Output of a DFT surrogate for materials that may not exist.

Within ML-r2SCAN with HSE06 band edges, N at the S position in SrLuCuS3 in #63 (optimal growth conditions for forming the defect) (remark: further charges may be stable) is found to have a defect formation energy at mid-gap of 2.33 eV.